Rough figures, taken from calculations and perturbed at random.

For an interstitial hydrogen atom at the interface of AlAs grown on (001)-oriented GaAs (1.56×10¹⁴ cm⁻²) (remark: a nearly equal site gives another shift), we find the approximate r2SCAN energy to transfer the dopant from the AlAs interior to the interface to be 0.04 eV.
For a substitutional Sb impurity (Ge or Si site) at the Ge-on-Si(001) interface (0.84×10¹⁴ cm⁻²), the energy of segregation from the germanium interior to the interface expected from approximate r2SCAN is -0.13 eV.
The entry for B_Ga or B_In at the In0.5Ga0.5As/InP(001) interface (1.43×10¹⁴ cm⁻²) records the approximate HSE06 energy to transfer the dopant from the InP interior to the interface as -0.1 eV.
This section concerns Mn_Al or Mn_Ga at the AlAs/GaAs(001) interface (1.56×10¹⁴ cm⁻²), whose energy to transfer the dopant from the GaAs interior to the interface in approximate r2SCAN is about 0.07 eV.
The energy to transfer the dopant from the In0.5Al0.5As interior to the interface obtained with approximate r2SCAN for Cd substituting for Al, Ga or In at the In0.5Al0.5As/In0.5Ga0.5As(001) interface (1.44×10¹⁴ cm⁻²) is about -0.11 eV.
Checked the approximate HSE06 energy to transfer the dopant from the In0.5Al0.5P interior to the interface for Bi substituting for P at the In0.5Al0.5P/In0.5Ga0.5P(001) heterointerface (1.55×10¹⁴ cm⁻²) and got -0.22 eV.
Property: energy to transfer the dopant from the Si0.25Ge0.75 interior to the interface; system: selenium replacing germanium or silicon at the interface between the Ge layer and the Si0.25Ge0.75(001) substrate (1.59×10¹⁴ cm⁻²) (remark: the alloy is an ordered stand-in); approximate r2SCAN value: -0.06 eV.
